Cu3Mn in Pm-3m, neutral Vac(Cu), Cu-rich by ML-r2SCAN → ΔEf 1.12 eV